# Properties predicted by machine learning for possibly hypothetical materials (not calculations)

We ran ML-r2SCAN meta-GGA on Al2Pt2Zn3 (C2/m) and found that its bulk modulus is 135 GPa. We ran ML-r2SCAN meta-GGA on Nb2Pd12B7 (R-3c) and found that its Fermi-level DOS including spin-orbit effects is 0.426 per eV per atom.